Estimated by a model fitted to DFT

tetragonal CoPt(001) deposited on hexagonal SrCuAs(10-10) was studied in ML-estimated r2SCAN+rVV10 (remark: this method failed a lab check: work of separation), where its work per unit area to separate the interface into two free surfaces equals 2.1 J m⁻².

Al3Sc(111) on a MnP-structured NiGe(011) substrate was studied in ML-estimated r2SCAN+rVV10 (remark: this method has passed no lab check, and failed one on pairs that react), where its reversible work per unit area to separate the interface into two free surfaces equals 2.4 J m⁻².

cubic ScPd3(111) deposited on bcc Li(111) was studied in ML-estimated r2SCAN+rVV10, where its work per unit area to separate the interface into two free surfaces equals 2.2 J m⁻².

Within ML-estimated r2SCAN+rVV10, Ga(010) on an anti-CdI2-structured Nb2C(01−11) substrate (remark: this method has passed no lab check, and failed one on pairs that react) is found to have a reversible work per unit area to separate the interface into two free surfaces of 2.8 J m⁻².

tetragonal MnIr(110) deposited on antifluorite Na2Te(110) was studied in ML-estimated r2SCAN+rVV10 (remark: this method failed a lab check: work of separation), where its work per unit area to separate the interface into two free surfaces equals 1.2 J m⁻².

tetragonal AuI(001) deposited on monoclinic ZnWO4(010) was studied in ML-estimated r2SCAN+rVV10, where its work per unit area to separate the interface into two free surfaces equals 0.3 J m⁻².

body-centered tetragonal In(110) deposited on trigonal Ta2C(01-11) was studied in ML-estimated r2SCAN+rVV10, where its work per unit area to separate the interface into two free surfaces equals 2.2 J m⁻².

tetragonal PdHg(101) deposited on trigonal HfS2(0001) was studied in ML-estimated r2SCAN+rVV10 (remark: this method failed a lab check: work of separation), where its work per unit area to separate the interface into two free surfaces equals 0.6 J m⁻².

chalcopyrite MgGeAs2(001) deposited on orthorhombic In4Se3(010) was studied in ML-estimated r2SCAN+rVV10, where its work per unit area to separate the interface into two free surfaces equals 0.5 J m⁻².

Within ML-estimated r2SCAN+rVV10, cubic FeRh(110) deposited on hexagonal NbB2(10-11) is found to have a work per unit area to separate the interface into two free surfaces of 4.1 J m⁻².

orthorhombic CaAg(001) deposited on bcc Ta(110) was studied in ML-estimated r2SCAN+rVV10, where its work per unit area to separate the interface into two free surfaces equals 2.2 J m⁻².

Within ML-estimated r2SCAN+rVV10, hexagonal Hf(10-10) deposited on orthorhombic IrGe(001) is found to have a work per unit area to separate the interface into two free surfaces of 4.3 J m⁻².

Within ML-estimated r2SCAN+rVV10, C15 HfMo2(111) deposited on rhombohedral MgPSe3(0001) (remark: this method failed a lab check: work of separation) is found to have a work per unit area to separate the interface into two free surfaces of 3.1 J m⁻².

Within ML-estimated r2SCAN+rVV10, C2/m NbAs2(10-1) on P213 CoSi(100) is found to have a work per unit area to separate the interface into two free surfaces of 1.8 J m⁻².

hexagonal Zr5Si3(0001) deposited on tetragonal MnPd(110) was studied in ML-estimated r2SCAN+rVV10, where its work per unit area to separate the interface into two free surfaces equals 3.2 J m⁻².

Be(0001) on a B-type pentoxide-structured Ta2O5(111) substrate was studied in ML-estimated r2SCAN+rVV10 (remark: this method failed a lab check: a work of adhesion's change between two substrates), where its reversible work per unit area to separate the interface into two free surfaces equals 0.7 J m⁻².

Within ML-estimated r2SCAN+rVV10, zircon-type GdVO4(100) deposited on wurtz-stannite AgCd2GaS4(100) is found to have a work per unit area to separate the interface into two free surfaces of 0.7 J m⁻².

Within ML-estimated r2SCAN+rVV10, hexagonal ZrB2(0001) deposited on cubic Rb3AuO(110) (remark: this method failed a lab check: work of separation) is found to have a work per unit area to separate the interface into two free surfaces of 0.7 J m⁻².

monoclinic Ni3Sn4(001) deposited on cubic MgPd(100) was studied in ML-estimated r2SCAN+rVV10, where its work per unit area to separate the interface into two free surfaces equals 2.7 J m⁻².

cementite-type Cr3C(010) deposited on monoclinic NbAs2(20-1) was studied in ML-estimated r2SCAN+rVV10, where its work per unit area to separate the interface into two free surfaces equals 4.3 J m⁻².

CsCl-type ThTe(110) deposited on cubic TiRu(100) was studied in ML-estimated r2SCAN+rVV10, where its work per unit area to separate the interface into two free surfaces equals 3.5 J m⁻².

Within ML-estimated r2SCAN+rVV10, hexagonal V2AlC(0001) deposited on cubic AlAs(110) (remark: this method failed a lab check: work of separation) is found to have a work per unit area to separate the interface into two free surfaces of 2.9 J m⁻².

Within ML-estimated r2SCAN+rVV10, hexagonal Tc(0001) deposited on cubic Ni3Ge(100) is found to have a work per unit area to separate the interface into two free surfaces of 5.3 J m⁻².

Fm-3m VH2(111) on Fm-3m YB12(111) was studied in ML-estimated r2SCAN+rVV10, where its work per unit area to separate the interface into two free surfaces equals 4.9 J m⁻².

Within ML-estimated r2SCAN+rVV10, hexagonal NiSb(0001) deposited on orthorhombic Ca3SiO(110) (remark: this method failed a lab check: work of separation) is found to have a work per unit area to separate the interface into two free surfaces of 2.1 J m⁻².

Within ML-estimated r2SCAN+rVV10, C2/m Hf2Te(100) on I4/mmm In(101) is found to have a work per unit area to separate the interface into two free surfaces of 1.4 J m⁻².

Within ML-estimated r2SCAN+rVV10, rock-salt TbTe(100) deposited on monoclinic HgCdO2(11-1) (remark: this method failed a lab check: work of separation) is found to have a work per unit area to separate the interface into two free surfaces of 2.2 J m⁻².

Ti(0001) on a rock salt-structured HfN(110) substrate was studied in ML-estimated r2SCAN+rVV10 (remark: this method has passed no lab check, and failed one on pairs that react), where its reversible work per unit area to separate the interface into two free surfaces equals 4.6 J m⁻².

Within ML-estimated r2SCAN+rVV10, fcc Al(110) deposited on trigonal SnSe2(0001) (remark: this method failed a lab check: work of separation) is found to have a work per unit area to separate the interface into two free surfaces of 1.7 J m⁻².

TaN(10-10) (P-6m2) deposited on hexagonal YCu5(10-10) was studied in ML-estimated r2SCAN+rVV10, where its work per unit area to separate the interface into two free surfaces equals 2.6 J m⁻².

Within ML-estimated r2SCAN+rVV10, orthorhombic BaSiO3(001) deposited on rhombohedral KErS2(10-14) is found to have a work per unit area to separate the interface into two free surfaces of 0.5 J m⁻².

β′-TaRu(101) deposited on tetragonal Ca4As2O(001) was studied in ML-estimated r2SCAN+rVV10 (remark: this method failed a lab check: work of separation), where its work per unit area to separate the interface into two free surfaces equals 2 J m⁻².